Formula, Theory, Remark, Threshold shift [V]
amorphous SiO2/HfO2 with an oxide layer of 75% Zr and 25% Sn, ML-r²SCAN, a learned potential made the glass; this method failed a lab check; the HfO2 is largely crystalline, -0.140
amorphous SiO2/HfO2 with an oxide layer of 75% Tb and 25% Ag, ML-r²SCAN, a learned potential made the glass; this method failed a lab check; the HfO2 is largely crystalline, -0.702
"a-SiO₂/(B,Sm)O_x/a-HfO₂ (B:Sm = 75:25 in the interlayer)", ML-r²SCAN, a learned potential made the glass; this method failed a lab check; the HfO2 is largely crystalline, -0.273
"a-SiO₂/(Pm,Sr)O_x/a-HfO₂ (Pm:Sr = 75:25 in the interlayer)", ML-r²SCAN, a learned potential made the glass; this method failed a lab check; the HfO2 is largely crystalline, -0.748
"a-SiO₂/(Nb,U)O_x/a-HfO₂ (Nb:U = 75:25 in the interlayer)", ML-r²SCAN, a learned potential made the glass; this method failed a lab check; the HfO2 is largely crystalline, -0.259
amorphous SiO2/HfO2 with an oxide layer of 75% W and 25% Y, ML-r²SCAN, a learned potential made the glass; this method failed a lab check; the HfO2 is largely crystalline, -0.220
"amorphous SiO2/HfO2 with an oxide layer of Po, at 3.6×10¹⁴ cations/cm²", ML-r²SCAN, a learned potential made the glass; this method failed a lab check; the HfO2 is largely crystalline, -0.844
"SiO₂/HfO₂ (amorphous, dipole layer: Gd oxide)", ML-r²SCAN, a learned potential made the glass; this method failed a lab check; the HfO2 is largely crystalline, -0.446
amorphous SiO2/HfO2 with an oxide layer of 50% Tc and 50% P, ML-r²SCAN, a learned potential made the glass; this method failed a lab check; the HfO2 is largely crystalline, -0.333
"a-SiO₂/(Pa,Ho)O_x/a-HfO₂ (Pa:Ho = 75:25 in the interlayer)", ML-r²SCAN, a learned potential made the glass; this method failed a lab check; the HfO2 is largely crystalline, -0.149
"amorphous SiO2/HfO2 with an oxide layer of 50% Li and 50% Sn, at 3.6×10¹⁴ cations/cm²", ML-r²SCAN, a learned potential made the glass; this method failed a lab check; the HfO2 is largely crystalline, -0.470
"a-SiO₂/(Ge,Zr)O_x/a-HfO₂ (Ge:Zr = 75:25 in the interlayer)", ML-r²SCAN, a learned potential made the glass; this method failed a lab check; the HfO2 is largely crystalline, -0.076
amorphous SiO2/HfO2 with an oxide layer of 50% In and 50% Dy, ML-r²SCAN, a learned potential made the glass; this method failed a lab check; the HfO2 is largely crystalline, -0.248
"SiO₂/HfO₂ (amorphous, dipole layer: W oxide)", ML-r²SCAN, a learned potential made the glass; this method failed a lab check; the HfO2 is largely crystalline, -0.222
amorphous SiO2/HfO2 with an oxide layer of 75% Nb and 25% Tc, ML-r²SCAN, a learned potential made the glass; this method failed a lab check; the HfO2 is largely crystalline, -0.294
amorphous SiO2/HfO2 with an oxide layer of 75% Sm and 25% Nb, ML-r²SCAN, a learned potential made the glass; this method failed a lab check; the HfO2 is largely crystalline, -0.357